ML estimates for materials that may not exist (not first-principles results)

## monoclinic Nb3MoCu2B4(010) slab [Cm]
ML-RPBE results
adsorption energy of O by RPBE: -1.9 eV